Please note that all values here are machine-learned estimates of the indicated method's results, not actual calculations or measurements. Some random noise has been added.

Note on aluminum at an interstitial site next to sulfur at an interstitial site in sinoite (Si2N2O): pair binding energy (isolated defects minus complex) for neutral defects with estimated HSE06 hybrid DFT is 5.1 eV.
Estimated binding energy (positive if they attract) (between neutral defects) for a defect pair of substitutional chromium on the hafnium site and an oxygen vacancy in ordered Hf0.5Zr0.5O2 (Pc, an ordered alloy) (estimated HSE06 hybrid DFT): about 3.26 eV.
Estimated HSE06 hybrid DFT puts the binding energy of the complex for neutral defects (positive = bound) for Hf_Ga-Pdᵢ in GaN at 1.4 eV.
Applied to a vacancy of Ga next to W on Ga's site in InGaZnO4 (P2/m, an ordered alloy), estimated HSE06 hybrid DFT gives the binding energy Eb (neutral pair from neutral constituents, positive = bound) as 3.5 eV.
At the estimated HSE06 hybrid DFT level, the complex binding energy (isolated defects minus complex) for neutral pair from neutral constituents for the (Sb_P + Sb_P) complex in zinc-blende GaP is 0.3 eV.
For reference, the estimated HSE06 hybrid DFT complex binding energy for neutral defects (> 0 is attractive) for the (As$_\text{O}$ + Sb$_\text{O}$) complex in wurtzite ZnO (P6$_{3}$mc, #186) is about 1.5 eV.
With the estimated HSE06 hybrid DFT functional, the binding energy (> 0 is attractive) for neutral pair from neutral constituents for the complex formed by H replacing P and Sb replacing P in indium phosphide works out to about 0.6 eV.
Estimated HSE06 hybrid DFT predicts the binding energy (positive if they attract) (between neutral defects) for a nickel–boron defect pair (Ni_Y–B_Y) in cubic yttrium oxide (Ia-3, No. 206) to be about 1.2 eV.
Entry for the As_{Te}-Pd_{Zn} complex in cubic TeZn: estimated HSE06 hybrid DFT pair binding energy (neutral pair from neutral constituents, positive means attraction) = about 1.90 eV.
Turning to a pair made of substitutional Cl on the N site and the Nb interstitial (Cl_N–Nb_i) in AlN (aluminum nitride), the estimated HSE06 hybrid DFT pairing energy (energy cost of separating the pair) for neutral pair from neutral constituents amounts to about -0.1 eV.
We report the estimated HSE06 hybrid DFT binding energy of the complex (neutral defects, positive means attraction) for Zn on Ce's site next to interstitial Fe in ceria (CeO2) (Fm-3m) as about 4.7 eV.
For reference, the estimated HSE06 hybrid DFT E_bind for neutral defects (isolated defects minus complex) for B on W's site next to H on S's site in 2H-WS2 (P63/mmc) is 1.3 eV.
Density functional theory with estimated HSE06 hybrid DFT puts the defect-pair binding energy for Ni occupying one Mo site directly beside Sb substituting for Se in monolayer MoSe<sub>2</sub> (remark: all defects neutral) at about 0.9 eV.
If estimated HSE06 hybrid DFT is used for B on C's site next to Be on C's site in C (Fd-3m), the resulting Eb (neutral pair from neutral constituents, energy cost of separating the pair) is 1.50 eV.
Here the complex binding energy (positive if bound) for neutral pair from neutral constituents for an Ag–Cr defect pair (Ag_Hf–Cr_Hf) in o-hafnium(IV) oxide (Pca2_1) is given by estimated HSE06 hybrid DFT as 1.9 eV.
The association energy (neutral pair from neutral constituents, energy cost of separating the pair) obtained with estimated HSE06 hybrid DFT for F on O's site next to P on Hf's site in HfO2 (Pca21) is 1.05 eV.
Modelling an As(La)-Ge(La) pair in hexagonal La2O3 (P-3m1) with estimated HSE06 hybrid DFT, one finds that the binding energy (positive if they attract) (between neutral defects) is about 1.0 eV.
According to estimated HSE06 hybrid DFT, the binding energy (positive if they attract) (between neutral defects) for a complex of palladium on the gallium site and an interstitial niobium atom (Pd_Ga–Nb_i) in beta-gallium oxide equals 3.6 eV.
